Output of a DFT surrogate:

We ran ML-r2SCAN+rVV10 on SiAsBSe glass (atomic ratio Si:As:B:Se = 51:19:4:26) (remark: a learned potential made the glass) and found that its formation energy is -0.07 eV/atom.